Estimates, from a fitted model

Columns: ML-estimated fusion temperature [kelvin]; ML-estimated bulk modulus [gigapascals]
Na6Ca3ScF15 1097 51
Sc1.985In0.1Se3 1709 58
SrAs2O6 1532 114
ZnHF (P4/nmm) 544 38.4
PdF 1015 88
RbCaBr3 970 17.7
MgCu 1020 69
SmCs3Cl6 1111 15.3
Zn2SiSb3 894 58
V3P 2034 204
Hg3Er2Br12 656 14.4
PY2 2119 78
LiCs 385 3.54
Ga3ErLa 1667 72
Sn2NiO5 1998 185
CrSbAs 1168 93